Machine-learning estimates, not calculations

ML-estimated r2SCAN+rVV10 run on Pnma TiSi(001) on P42/mnm RuO2(100) finished: work of interfacial separation = 3.8 J m-2